Machine-learning estimates, not calculations

MgCu2(111) deposited on potassium lanthanum sulfide (10-14) by ML-estimated r2SCAN+rVV10 (remark: this method failed a lab check: work of separation) -> work of separation 1 J/m²